A fitted model's guesses for real and hypothetical materials (not calculations).

With ML-DFT-r2SCAN, we obtain for largely disordered La3Mg on amorphous HfSiO4 (remark: a learned potential made the glass; this method failed a lab check) an effective work function of 3.6 eV.

With ML-DFT-r2SCAN, we obtain for a dilute Zr solute in Sb (space group Fd-3m) a heat of solution from its element of 0.5 eV.

With ML-r2SCAN+rVV10, we obtain for the (11-23) surface of Rb3Cs3Zn4Pb3Se13 (space group R3m) a surface energy of 0.3 J/m².

Calculations on Zr8H28C18Se2O3 (space group P42/nmc, tetragonal) with ML-DFT-HSE06 yield a predicted band gap of 1.6 eV.

Calculations on BaCu4La6N8O (space group Amm2, orthorhombic) with ML-DFT-r2SCAN yield a bulk modulus of 119 GPa.

Calculations on the β-AlGa0.5In0.5O3/β-Al1.25In0.25Ga0.5O3 heterojunction, pseudomorphic on β-Al0.75In0.5Ga0.75O3(001) with an ML model of a dielectric-dependent hybrid + SOC (remark: this method failed a lab check) yield a hole barrier from the first layer into the second of 0.2 eV.

Calculations on Ga3O6Y (space group I-42m, tetragonal) with ML-DFT-r2SCAN yield a mean electron mass of 0.3 electron masses.

With ML-r2SCAN with HSE06 band edges, we obtain for Nb replacing Ti in barium hexafluorotitanate (space group R-3m, rhombohedral) (remark: further charges may be stable) a transition level above valence band (+1/0) of 5.3 eV.

With ML-r2SCAN+rVV10, we obtain for SbSe3Si (space group R-3, rhombohedral) an energy of formation of -0.3 eV per atom.

Calculations on ordered BaZr0.75Ti0.25O3 (space group P4/mmm, tetragonal) with ML-DFT-HSE06 (remark: without LO-TO splitting) yield a top optical phonon of 803 cm⁻¹.

With ML-r2SCAN+rVV10 with HSE06 band edges, we obtain for a ZnSb(100)/NaF(100) junction, lattice match 2 a valence offset (film less substrate) of 3.7 eV.

With ML-r2SCAN+rVV10, we obtain for C6H12CaO12Zn (space group C2/c, monoclinic) a hole mass of 10 m_e.